Surrogate-model predictions

NbIr(101)/RhF3(10-14) interface by surrogate r2SCAN+rVV10 (remark: this method failed a lab check: work of separation) => work of separation 3.4 J/m²
Cu3Au(100)/CaPtO3(110) interface by surrogate r2SCAN+rVV10 (remark: this method failed a lab check: work of separation) => work of separation 2.8 J/m²
Nb2GaC(0001)/Li(111) interface by surrogate r2SCAN+rVV10 => work of separation 2.1 J/m²
I41md TaP(001) on P-3m1 SrMg2Bi2(10-11) by surrogate r2SCAN+rVV10 (remark: this method failed a lab check: work of separation) => work of separation 2 J/m²
Ta2GaC(0001)/CaCrO4(110) interface by surrogate r2SCAN+rVV10 (remark: this method failed a lab check: work of separation) => work of separation 2.7 J/m²
YPt2(111)/t-ZrO2(100) interface by surrogate r2SCAN+rVV10 (remark: this method failed a lab check: work of separation) => work of separation 2.1 J/m²
MoP(10-10)/NbRh3(100) interface by surrogate r2SCAN+rVV10 => work of separation 4.4 J/m²
PrCd(110)/hexagonal GaN(11-20) interface by surrogate r2SCAN+rVV10 (remark: this method failed a lab check: work of separation) => work of separation 2 J/m²
Ni(111)/MoSe2(0001) interface by surrogate r2SCAN+rVV10 (remark: this method failed a lab check: work of separation) => work of separation 1.5 J/m²
P-3m1 Sb2Te(0001) on Fm-3m PbSe(100) by surrogate r2SCAN+rVV10 (remark: this method failed a lab check: work of separation) => work of separation 0.3 J/m²
CoGa3(001)/HgIn(10-14) interface by surrogate r2SCAN+rVV10 => work of separation 1.9 J/m²
GaAs(110)/K2Te(110) interface by surrogate r2SCAN+rVV10 => work of separation 0.5 J/m²
PrH2(111)/ZrTe5(010) interface by surrogate r2SCAN+rVV10 => work of separation 1 J/m²
Nb(110)/Co2Al9(001) interface by surrogate r2SCAN+rVV10 => work of separation 3.9 J/m²
Ni3Si(111)/AlAsO4(0001) interface by surrogate r2SCAN+rVV10 (remark: this method failed a lab check: work of separation) => work of separation 1 J/m²
La3TaO7(110)/KLaO2(0001) interface by surrogate r2SCAN+rVV10 => work of separation 0.5 J/m²
I41/a SrMoO4(001) on Pm-3m K3OI(100) by surrogate r2SCAN+rVV10 => work of separation 1 J/m²
P-3m1 Ho2O2Se(0001) on I41/a CaZnF4(112) by surrogate r2SCAN+rVV10 => work of separation 1.4 J/m²
Ta3B2(110)/Ru2B3(10-10) interface by surrogate r2SCAN+rVV10 => work of separation 5.6 J/m²
Fd-3m YNi2(111) on P63/mmc Co(0001) by surrogate r2SCAN+rVV10 => work of separation 3.6 J/m²
P63/mmc ZrNi3(10-10) on Pm-3m LuPd(100) by surrogate r2SCAN+rVV10 => work of separation 4 J/m²
Ti3AlN(110)/IrAs3(110) interface by surrogate r2SCAN+rVV10 (remark: this method failed a lab check: work of separation) => work of separation 4.4 J/m²
Ta5Si3(110)/AgAlTe2(110) interface by surrogate r2SCAN+rVV10 (remark: this method failed a lab check: work of separation) => work of separation 2.2 J/m²
Ta2C(0001)/Sr3Ti2O7(001) interface by surrogate r2SCAN+rVV10 (remark: this method failed a lab check: work of separation) => work of separation 1.3 J/m²
Fm-3m TiN(100) on Pm-3m LaSn3(100) by surrogate r2SCAN+rVV10 => work of separation 1.1 J/m²
Fm-3m YB12(111) on Pmmn RuB2(100) by surrogate r2SCAN+rVV10 => work of separation 4.6 J/m²
Rh(111)/NbO(100) interface by surrogate r2SCAN+rVV10 => work of separation 5.1 J/m²
hexagonal NbN(10-10)/tetragonal GeO2(100) interface by surrogate r2SCAN+rVV10 (remark: this method failed a lab check: work of separation) => work of separation 1.1 J/m²
NbIr3(100)/NbGa3(001) interface by surrogate r2SCAN+rVV10 => work of separation 5.9 J/m²
Cu2O(111)/SrAu2O4(100) interface by surrogate r2SCAN+rVV10 => work of separation 2.2 J/m²
BaNbO3(100)/V3B2(110) interface by surrogate r2SCAN+rVV10 => work of separation 3.2 J/m²
NbTe2(20-1)/In(101) interface by surrogate r2SCAN+rVV10 => work of separation 0.6 J/m²